(11-1)-oriented Ca25 Ge6 N30 Sn4 surface (C2/c), from the bulk band edges by ML-HSE06 hybrid DFT → ionization potential 3.85 eV
AgB6Mo10AsS28 (Fmm2), (011) surface, from the bulk band edges by ML-HSE06 hybrid DFT → ionization potential 5.64 eV
(010)-oriented Bi1 La1 O10 Tc2 surface (Pc), from the bulk band edges by ML-HSE06 hybrid DFT → ionization potential 8.66 eV
(010)-oriented Ba2 Cu1 Ir1 O6 surface (P21/c), from the bulk band edges by ML-r2SCAN meta-GGA → ionization potential 5.29 eV
rubidium hexabromoplatinate(IV) (Rb2PtBr6) (Fm-3m), (111) surface plane, from the bulk band edges by ML-r2SCAN+rVV10 → ionization potential 6.36 eV
(001)-oriented As1 O1 Y1 Zn1 surface (P4/nmm), from the bulk band edges by ML-HSE06 hybrid DFT → ionization potential 4.95 eV
manganous chloride (MnCl2) (P212121), (001) surface plane, from the bulk band edges by ML-HSE06 hybrid DFT → ionization potential 8.01 eV
(221)-oriented Be4 Cs3 K1 Li4 O8 surface (P-1), from the bulk band edges by ML-r2SCAN meta-GGA → ionization potential 3.46 eV
(100)-oriented Ca2 Mg1 O6 U1 surface (Fm-3m), from the bulk band edges by ML-r2SCAN meta-GGA → ionization potential 4.89 eV
Sr5Ga2Sb6 (Pbam), (100) surface, from the bulk band edges by ML-HSE06 hybrid DFT → ionization potential 2.94 eV
In2Te2O (Imm2), (010) surface, from the bulk band edges by ML-HSE06 hybrid DFT → ionization potential 6.03 eV
(0001)-oriented Na1 O1 Si2 Y1 surface (R-3m), from the bulk band edges by ML-HSE06 hybrid DFT → ionization potential 2.05 eV
(101)-oriented Cs1 Cu1 K2 S2 surface (I41/amd), from the bulk band edges by ML-r2SCAN+rVV10 → ionization potential 2.63 eV
SrGa2S4 (P21/c), (010) surface, from the bulk band edges by ML-HSE06 hybrid DFT → ionization potential 6.61 eV
(100)-oriented Al1 Lu3 O6 surface (Cmc21), from the bulk band edges by ML-r2SCAN+rVV10 → ionization potential 5.10 eV
(010)-oriented F1 K1 Li6 O6 Sc2 surface (C2221), from the bulk band edges by ML-r2SCAN meta-GGA → ionization potential 3.61 eV